Surrogate-model predictions

Fm-3m KCl(100) on Fm-3m BaF2(111) | surrogate r²SCAN+rVV10 | interfacial work of separation 0.2 J m-2
Fd3̄m LaPt₂ (111) deposited on Fm3̄m Ba₂MgWO₆ (111) | surrogate r²SCAN+rVV10 (remark: this method failed a lab check: work of separation) | interfacial work of separation 2.7 J m-2
Fm-3m TiN(100) on Pm-3m SmRh(100) | surrogate r²SCAN+rVV10 | interfacial work of separation 2.8 J m-2
Ti(0001) on MgTiO3(0001) (ilmenite structure) | surrogate r²SCAN+rVV10 (remark: this method failed a lab check: a work of adhesion's change between two substrates) | interfacial work of separation 2.5 J m-2